Surrogate-model predictions

{"formula": "I4/mmm Tb2O2Te(101) on R-3m Bi2Te3(0001)", "xc": "estimated r²SCAN+rVV10", "work of separation W_sep [J/m2]": 0.41}
{"formula": "LaPd₃(110) [Pm3̄m] on top of Ag₂SO₄(011) [Fddd]", "xc": "estimated r²SCAN+rVV10", "remark": "this method failed a lab check: work of separation", "work of separation W_sep [J/m2]": 2.77}
{"formula": "CrO₂(110) [P4₂/mnm] on top of Nb₂C(201) [Pnma]", "xc": "estimated r²SCAN+rVV10", "work of separation W_sep [J/m2]": 3.53}
{"formula": "TaB(001) [Cmcm] on top of Cr₂AlC(0001) [P6₃/mmc]", "xc": "estimated r²SCAN+rVV10", "work of separation W_sep [J/m2]": 4.91}
{"formula": "CoSn(0001) [P6/mmm] on top of Cu(110) [Fm3̄m]", "xc": "estimated r²SCAN+rVV10", "work of separation W_sep [J/m2]": 3.02}
{"formula": "Mg(0001) [P6₃/mmc] on top of PbBr₂(001) [Pnma]", "xc": "estimated r²SCAN+rVV10", "remark": "this method failed a lab check: work of separation", "work of separation W_sep [J/m2]": 0.35}
{"formula": "NdHg(100) [Pm3̄m] on top of V₃Sb(100) [Pm3̄n]", "xc": "estimated r²SCAN+rVV10", "work of separation W_sep [J/m2]": 2.86}
{"formula": "Ta(110) coating on tungsten carbide-structured MoC(101̄0)", "xc": "estimated r²SCAN+rVV10", "remark": "this method has passed no lab check, and failed one on pairs that react", "work of separation W_sep [J/m2]": 6.34}
{"formula": "FeSi(100) [P2₁3] on top of Tm₂O₂S(0001) [P3̄m1]", "xc": "estimated r²SCAN+rVV10", "work of separation W_sep [J/m2]": 1.73}
{"formula": "NaErS₂(101̄4) [R3̄m] on top of NaLuS₂(101̄4) [R3̄m]", "xc": "estimated r²SCAN+rVV10", "work of separation W_sep [J/m2]": 1.32}
{"formula": "AgMg(110) coating on TaN(001) (rock salt type)", "xc": "estimated r²SCAN+rVV10", "remark": "this method has passed no lab check, and failed one on pairs that react", "work of separation W_sep [J/m2]": 1.56}
{"formula": "R3m BaTiO3(11-20) on Pnma CaTiO3(001)", "xc": "estimated r²SCAN+rVV10", "work of separation W_sep [J/m2]": 2.64}
{"formula": "NaH(100) [Fm3̄m] on top of InSb(100) [F4̄3m]", "xc": "estimated r²SCAN+rVV10", "work of separation W_sep [J/m2]": 0.44}
{"formula": "MgTa₂O₆(100) [P4₂/mnm] on top of GeTe(112̄0) [R3m]", "xc": "estimated r²SCAN+rVV10", "work of separation W_sep [J/m2]": 0.31}
{"formula": "InSb(100) [F4̄3m] on top of KCl(100) [Fm3̄m]", "xc": "estimated r²SCAN+rVV10", "work of separation W_sep [J/m2]": 0.3}
{"formula": "Fm-3m CaO(100) on P-1 HfZrO4(001) [baddeleyite (001)]", "xc": "estimated r²SCAN+rVV10", "work of separation W_sep [J/m2]": 1.03}